# Approximate values from a learned model for materials that may not exist (not first-principles results)

Crystal  Symmetry  Case  Functional  Remark  Result
SrBa3Mg4Ge8O24  P2  -  ML-r2SCAN  -  m_h 7.4 m₀
magnesium selenide  Fm-3m  Cr incorporated on the Mg sublattice  ML-HSE06  further charges may be stable  (0/−) level relative to the valence band maximum 2.27 eV
W5Si3 (110) [I4/mcm] covered by GeSe (100) [Pnma]  -  -  ML-r2SCAN+rVV10  this method failed a lab check  work of interfacial separation 2.00 J m-2
Mg2Ge (111) [Fm-3m] covered by NbTe4 (100) [P4/mcc]  -  -  ML-r2SCAN+rVV10  this method failed a lab check  work of interfacial separation 0.64 J m-2
La2Si2O7 (001) [P21/c] on InAs (100) [F-43m], coincidence cell 2  -  -  ML-r2SCAN+rVV10 with HSE06 band edges  -  barrier height for holes going from La2Si2O7 to InAs -3.53 eV
interface between a-Ge0.9Mg0.1O and Ga2AsSb  -  -  ML-r2SCAN with hybrid band edges  a learned potential made the glass; this method failed a lab check  ΔE_c (Ge0.9Mg0.1O1 minus Ga2AsSb) 1.32 eV
YScO2(O2)  Cm  at 300 K  ML-r2SCAN  -  lattice thermal conductivity κ_pure of isotopically pure material 12.3 W/(m·K)
Hf3ZrC4  Pm-3m  neutral Zr-site vacancy, zirconium-rich environment  ML-r2SCAN  -  E_form 8.83 eV
amorphous Hf0.59Al0.24Si0.17ON0.59  -  -  ML-r2SCAN+rVV10  a learned potential made the glass  E 159 GPa
amorphous Si0.97Ta0.03O1.57N0.3  -  -  ML-HSE06  a learned potential made the glass  estimated bandgap with tail states 4.37 eV
TiSe2 (0001) [P-3m1] contact on La2O3 (01-11) [P-3m1]  -  -  ML-r2SCAN+rVV10 with HSE06 band edges  this method failed a lab check  electron injection barrier 4.25 eV
MgNiCoF6  P-31c  -  ML-HSE06  -  optical permittivity ε_opt 2.27